formula, symmetry, case, method, remark, result
"amorphous La–Al–Si–O (16.9 at.% La, 13 at.% Al, 8.4 at.% Si and 61.7 at.% O)", -, -, ML-r2SCAN, a learned potential made the glass, energy of formation per atom -3.4 eV atom⁻¹
junction between β-(AlxGa1−x)2O3 (x = 0.375) and β-Al1.25In0.25Ga0.5O3 grown on β-Al0.5Ga1.5O3(001), -, -, an ML model of a dielectric-dependent hybrid + spin-orbit coupling, this method failed a lab check, valence band offset of β-Al0.75Ga1.25O3 with respect to β-Al1.25In0.25Ga0.5O3 0.1 eV
SrBi2Te4, Cccm, temperature: 300, ML-r2SCAN+rVV10, -, "directionally averaged lattice thermal conductivity κ_l at 300 K for a monoisotopic composition (Peierls–Boltzmann equation, r2SCAN) 0.9 W/(m K)"
TiCu2Si, I-4m2, (112) surface, ML-RPBE, -, E_ads(H) from RPBE -0.4 eV
CuCrGe4O12, C2, -, ML-HSE06, -, estimated bandgap energy 3.2 eV
BaBi2S4, R-3m, -, ML-HSE06, -, optical dielectric constant 8
Li4MnW3O12 (01-1), P1, -, ML-r2SCAN+U, -, ionization energy 5.7 eV
SnSr3As4 (100), Pm-3m, -, ML-RPBE, -, E_ads(Cl) from RPBE -1.1 eV
GaSb/In0.75Al0.25As on InP(001), -, -, ML-HSE06 + spin-orbit coupling, this method failed a lab check, valence band offset of GaSb with respect to In0.75Al0.25As 0.9 eV
praseodymium(III) hydride (PrH3), C2/m, (20-1)-oriented surface, ML-r2SCAN, 4f levels left out, ionization energy 4.8 eV
ZnZr2N3, C2/m, -, ML-r2SCAN, -, shear elastic modulus 106 GPa
TlAlGe3O8, Pbcn, -, ML-r2SCAN, -, m_h* 5 mₑ
Li3Bi2PuS6, C2/m, -, ML-r2SCAN, -, r2SCAN high-frequency relative permittivity 7.3
aluminium nitride (AlN), F-43m, selenium on the nitrogen site, ML-DD-RSH-CAM, further charges may be stable, ε(+/0) − E_v 5.3 eV
TiAl(101)/Li-terminated LiAlO2(101), -, -, ML-r2SCAN+rVV10 with HSE06 band edges, -, electron Schottky barrier 1.8 eV
a-Nd0.6Zr0.4O1.7 on InGaP2, -, -, ML-r2SCAN with hybrid band edges, a learned potential made the glass; this method failed a lab check; 4f levels left out, conduction band offset of Nd0.6Zr0.4O1.7 with respect to InGaP2 1.8 eV